At the ML-DFT-r2SCAN level, orthorhombic Cr<sub>14</sub>GeRh in Cmmm, No. 65 shows a reflectivity at 550 nm of 52.4 %.
According to ML-DFT-r2SCAN, orthorhombic Cu<sub>4</sub>In<sub>15</sub>Mo<sub>2</sub>Y in Pnnm, No. 58 has a reflectivity at 550 nm of 65.8 %.
At the ML-DFT-r2SCAN level, rhombohedral MgNi<sub>8</sub>Ru<sub>6</sub> in R-3, No. 148 shows a reflectivity at 550 nm of 70.5 %.
According to ML-DFT-r2SCAN, monoclinic Nb<sub>4</sub>PtRu<sub>5</sub> in C2/m, No. 12 has a reflectivity at 550 nm of 60.9 %.
According to ML-DFT-r2SCAN, orthorhombic Cu<sub>3</sub>Ge<sub>2</sub> in Cmcm, No. 63 has a reflectivity at 550 nm of 71.3 %.
According to ML-DFT-r2SCAN, hexagonal CGe<sub>3</sub>Zr<sub>5</sub> in P6<sub>3</sub>/mcm, No. 193 has a reflectivity at 550 nm of 49.3 %.
According to ML-DFT-r2SCAN, hexagonal Rh<sub>3</sub>Y<sub>2</sub>Zn in P6<sub>3</sub>/mmc, No. 194 has a reflectivity at 550 nm of 58.0 %.
At the ML-DFT-r2SCAN level, CoIn3Ga3Ge2 in P-62m shows a reflectivity at 550 nm of 71.1 %.
According to ML-DFT-r2SCAN, orthorhombic Cu<sub>2</sub>Ga<sub>3</sub>RhScY<sub>2</sub> in Pnma, No. 62 has a reflectivity at 550 nm of 50.7 %.
According to ML-DFT-r2SCAN, cubic AlNi<sub>3</sub>YZn in F-43m, No. 216 has a reflectivity at 550 nm of 57.7 %.
According to ML-DFT-r2SCAN, Cu2 Pb1 Pr2 in P4/mbm, No. 127 has a reflectivity at 550 nm of 50.7 %.
At the ML-DFT-r2SCAN level, monoclinic Ba<sub>3</sub>Ca<sub>4</sub>Dy<sub>2</sub>Sr<sub>24</sub> in Pm, No. 6 shows a reflectivity at 550 nm of 66.0 %.
At the ML-DFT-r2SCAN level, trigonal Pd<sub>14</sub>Rh<sub>9</sub>Si<sub>21</sub>SnY in P-3m1, No. 164 shows a reflectivity at 550 nm of 47.9 %.
At the ML-r2SCAN+rVV10 level, tetragonal Ba<sub>2</sub>BiIrN in P4/mmm, No. 123 shows a reflectivity at 550 nm of 42.6 %.
At the ML-DFT-r2SCAN level, Ti2Rh2Mg3 in Imma shows a reflectivity at 550 nm of 53.6 %.
At the ML-DFT-r2SCAN level, tetragonal Ca<sub>2</sub>CoGe<sub>4</sub>K<sub>3</sub> in P-4m2, No. 115 shows a reflectivity at 550 nm of 38.9 %.